- film of Hf3Ge2 on 4H-SiC(0001): ML-r2SCAN with HSE06 band edges (remark: this method failed a lab check) n-type SBH 0.9 eV
- Bi6O8Te(10-11) surface [R-3], from the bulk band edges: ML-r2SCAN valence band maximum below the vacuum level 4.9 eV
- europium indium copper germanide (EuIn5CuGe7) [P3m1]: ML-r2SCAN estimated E_gap 0.0 eV
- a-Si0.76Ge0.24: ML-r2SCAN with HSE06's shift (remark: a learned potential made the glass; this method failed a lab check) estimated Tauc gap energy E_T 1.2 eV
- B7P7Si2(10-17) surface [R3m]: ML-r2SCAN valence band maximum below the vacuum level 5.3 eV
- Sc5Si4Ni8Ge7 [R32]: ML-r2SCAN bulk modulus B 141 GPa
- monolayer PbI2 on Rh(111): ML-r2SCAN+rVV10 unrelaxed interfacial cleavage energy 0.7 J/m²
- GaAsP (P content 18.75%)–In0.4375Al0.1875Ga0.375As heterointerface on a (001) InP substrate: ML-HSE06 with spin–orbit coupling (remark: this method failed a lab check) VBM of GaAs0.8125P0.1875 relative to In0.4375Al0.1875Ga0.375As 0.2 eV
- potassium lanthanum actinium telluride (K3La2AcTe6) [C2/m]: ML-r2SCAN+rVV10 κ_L (avg., isotopically pure, 300 K, r2SCAN-BTE) 1.9 W/mK
- Co3Ni4Pt2 intermetallic [P21/m], neutral nickel-site vacancy, in the nickel-rich limit: ML-r2SCAN defect formation energy 1.3 eV
- gallium arsenide (GaAs) [F-43m], vanadium dopant on a gallium site: ML-r2SCAN with HSE06 band edges (remark: further charges may be stable) E(-/0) - E_VBM 1.3 eV
- Ca4GeS8Sn [Imm2]: ML-r2SCAN high-frequency dielectric constant 5.1